Approximate values from a learned model for real and hypothetical materials

When TiHf2Sr3O9 (space group P-3m1) is calculated with ML-DFT (r2SCAN), the atomization energy per atom with SOC is 6.77 eV per atom. We ran ML-r2SCAN+rVV10 on YRbBr4 (space group C2/c) and found that its atomization energy per atom with SOC is 3.82 eV per atom. We ran ML-DFT (r2SCAN) on Pd9Ga3Sc7Mg5Ca6 (space group Amm2) and found that its atomization energy per atom with SOC is 3.79 eV per atom. When Ga3Ir5Ba (space group Cmcm) is calculated with ML-DFT (r2SCAN), the atomization energy per atom with SOC is 5.09 eV per atom.